Rough figures, taken from calculations and perturbed at random.

With exchange and correlation described by approximate hybrid DFT (HSE06), the energy change on moving the impurity from bulk silicon to the interface for As in place of Ge or Si at the interface of Si0.75Ge0.25 on Si(110) (1.19×10¹⁴ per cm²) (remark: the alloy is an ordered stand-in) is about -0.1 eV.
For the site energy inside Si0.75Ge0.25 with respect to that inside Si for magnesium substituted for germanium or silicon at the interface of Si0.75Ge0.25 grown on Si(001) (1.69×10¹⁴ per cm²) (remark: the alloy is an ordered stand-in), the approximate hybrid DFT (HSE06) value is about -0.09 eV.
For the complex formed by a sulfur atom occupying an oxygen lattice site and a calcium atom occupying a hafnium lattice site (S_O–Ca_Hf) in baddeleyite-type HfO2 (remark: Ca_Hf–S_O(+4) may not be converged; the host may rearrange around Ca_Hf(0)), we find the approximate PBE0 association energy ((Ca_Hf-S_O) (q = +4) from Ca_Hf (q = 0) + S_O (q = +4), positive = bound) to be 3.31 eV.
With exchange and correlation described by approximate hybrid DFT (HSE06), the association energy (neutral pair from neutral constituents, positive = bound) for the complex formed by a strontium atom occupying a zirconium lattice site and a magnesium atom occupying a zirconium lattice site (Sr_Zr–Mg_Zr) in monoclinic O2Zr (P21/c) (remark: the host may rearrange around Mg_Zr–Sr_Zr(0); the host may rearrange around Sr_Zr(0)) is about 1.21 eV.
Approximate r2SCAN+rVV10 with HSE06 band edges puts the valence band lineup (PtTe2 measured from Mo0.5W0.5Te2) for monolayer Mo0.5W0.5Te2 stacked on monolayer PtTe2 (remark: this method failed a lab check: barrier for holes) at 0.2 eV.
The conduction band lineup (BaSn0.25Ti0.75O3 measured from Sr0.5Pb0.5SnO3) obtained with approximate dielectric-dependent hybrid + spin-orbit coupling for the Sr0.5Pb0.5SnO3/BaSn0.25Ti0.75O3 heterojunction, coherently strained to (001)-oriented GdScO3 (remark: this method failed a lab check: barrier for electrons) is about -0.10 eV.
System: the Ge/Si(111) heterostructure with an interfacial Ge or Si atom replaced by Tl (1.95×10¹⁴ per cm²); functional: approximate hybrid DFT (HSE06); energy change on moving the impurity from bulk silicon to the interface: about -0.4 eV.
Modelling the complex formed by a lithium atom occupying a gallium lattice site and an iron atom occupying a gallium lattice site (Li_Ga–Fe_Ga) in beta-Ga2O3 (C2/m) with approximate hybrid DFT (HSE06), one finds that the association energy (neutral pair from neutral constituents, positive = bound) is about -0.05 eV.
Approximate r2SCAN+rVV10 unrelaxed interfacial cleavage energy for Pd(111)/ML WSe2: about 1.17 J m-2.
Based on approximate r2SCAN+rVV10 with HSE06 band edges, the Schottky barrier height for electrons for P63/mmc Ti2AlN(0001) on P6322 SrTa4O11(11-20) (remark: this method failed a lab check: a barrier's change between two metals on one substrate) is estimated at about 0.7 eV.
Within the approximate dielectric-dependent hybrid + spin-orbit coupling approximation, the valence band lineup (β-Al0.75Ga1.25O3 measured from β-Al0.75In0.25GaO3) for the β-Al0.75Ga1.25O3/β-Al0.75In0.25GaO3 heterojunction, coherently strained to (−201)-oriented β-Ga2O3 (remark: this method failed a lab check: barrier for holes) takes the value about -0.1 eV.
The association energy ((Mg_Al-N_O) (q = +1) from Mg_Al (q = -1) + N_O (q = +2), positive = bound) obtained with approximate hybrid DFT (HSE06) for the complex formed by a nitrogen atom occupying an oxygen lattice site and a magnesium atom occupying an aluminum lattice site (N_O–Mg_Al) in alpha-Al2O3 (R-3c) is about 0.8 eV.
